ML estimates (not calculations)

| formula | symmetry | theory | remark | result |
|---|---|---|---|---|
| glassy Fe0.4Co0.3B0.16Cr0.14 | - | ML-DFT (r2SCAN) | a learned potential made the glass; the modulus is about 15% above a fully relaxed glass's | E-modulus 164 GPa |
| amorphous Sb46Ga25Si15Zn14 oxide | - | ML-DFT (r2SCAN) | a learned potential made the glass | static dielectric constant 12 |
| Li2Se2O7 | P-1 | ML-DFT (r2SCAN) | - | bulk modulus 33 GPa |
| Zr5Ga3NiPdPt5 | Pbam | ML-DFT (r2SCAN) | - | plasma energy ħω_p 2.7 eV |